Surrogate-model predictions for known or invented materials

| compound | symmetry | case | method | ionization potential [eV] |
|---|---|---|---|---|
| Sr2InAlSe5 | Cmc21 | (010) surface, from the bulk band edges | ML-HSE06 hybrid DFT | 6.58 |